Estimated by a model fitted to DFT

Calculations on the tetragonal MgH2(101)/rhombohedral Ga2O3(10-11) interface with surrogate r²SCAN+rVV10 yield a work of separation of 2.19 J/m².
Calculations on the tetragonal Ti2N(110)/rhombohedral CaPtF6(01-12) interface with surrogate r²SCAN+rVV10 (remark: this method failed a lab check: work of separation) yield a work of separation of 5.78 J/m².
With surrogate r²SCAN+rVV10, we obtain for the trigonal TiS2(0001)/orthorhombic K2SO4(100) interface a work of separation of 0.18 J/m².
Calculations on the hexagonal NiSb(10-10)/trigonal SiTe2(0001) interface with surrogate r²SCAN+rVV10 yield a work of separation of 0.45 J/m².
With surrogate r²SCAN+rVV10, we obtain for Pm-3m ZrRu(100) on R-3m Ba2PCl(10-14) (remark: this method failed a lab check: work of separation) a work of separation of 2.19 J/m².
Calculations on the tetragonal ZrAl3(001)/cubic PdSb2(100) interface with surrogate r²SCAN+rVV10 yield a work of separation of 1.81 J/m².
Calculations on the cubic Ni(110)/rhombohedral BaTiO3(11-20) interface with surrogate r²SCAN+rVV10 (remark: this method failed a lab check: work of separation) yield a work of separation of 1.4 J/m².
Calculations on the scheelite-structured BaWO4(101)/In(101) interface with surrogate r²SCAN+rVV10 (remark: this method failed a lab check: a work of adhesion's change between two substrates) yield a work of separation of 0.39 J/m².
Calculations on the hexagonal Ti3Se4(10-10)/tetragonal Li2CN2(101) interface with surrogate r²SCAN+rVV10 (remark: this method failed a lab check: work of separation) yield a work of separation of 0.97 J/m².
Calculations on the cubic AuZn(111)/hexagonal WSe2(0001) interface with surrogate r²SCAN+rVV10 (remark: this method failed a lab check: work of separation) yield a work of separation of 0.59 J/m².
With surrogate r²SCAN+rVV10, we obtain for the cubic Ag(111)/orthorhombic Ti9Se2(010) interface a work of separation of 1.82 J/m².
Calculations on the tetragonal Ag2BaGeS4(001)/cubic CdTe(110) interface with surrogate r²SCAN+rVV10 yield a work of separation of 0.4 J/m².
With surrogate r²SCAN+rVV10, we obtain for the cubic Yb(110)/tetragonal TiGa3(112) interface a work of separation of 1.82 J/m².
Calculations on the orthorhombic Sb2Se3(100)/tetragonal BiOI(001) interface with surrogate r²SCAN+rVV10 yield a work of separation of 0.2 J/m².
With surrogate r²SCAN+rVV10, we obtain for the hexagonal Cd(0001)/hexagonal BaAl2O4(0001) interface (remark: this method failed a lab check: work of separation) a work of separation of 0.67 J/m².
Calculations on the cubic V(111)/orthorhombic Ba2ZnBi2(011) interface with surrogate r²SCAN+rVV10 (remark: this method failed a lab check: work of separation) yield a work of separation of 1.92 J/m².
With surrogate r²SCAN+rVV10, we obtain for the cubic ZrC(100)/trigonal SiTe2(0001) interface a work of separation of 0.91 J/m².
Calculations on P-1 HfZrO4(101) [baddeleyite (-101)] on R-3m NaLuS2(0001) with surrogate r²SCAN+rVV10 yield a work of separation of 0.71 J/m².
With surrogate r²SCAN+rVV10, we obtain for the tetragonal La2BiO2(103)/cubic Al(110) interface a work of separation of 1.27 J/m².
Calculations on the cubic Pb(100)/cubic HfO2(110) interface with surrogate r²SCAN+rVV10 (remark: this method failed a lab check: work of separation) yield a work of separation of 0.64 J/m².
With surrogate r²SCAN+rVV10, we obtain for the 4H SiC(11-20)/rhombohedral MgTiO3(01-12) interface a work of separation of 2.96 J/m².
With surrogate r²SCAN+rVV10, we obtain for the trigonal SiO2(10-10)/orthorhombic Sr2Sn(100) interface a work of separation of 2.09 J/m².
With surrogate r²SCAN+rVV10, we obtain for P-3m1 SiTe2(0001) on I4/mmm TiAl3(101) a work of separation of 1.95 J/m².
Calculations on the orthorhombic Bi2SiO5(100)/orthorhombic Ba3GeO(010) interface with surrogate r²SCAN+rVV10 yield a work of separation of 1.3 J/m².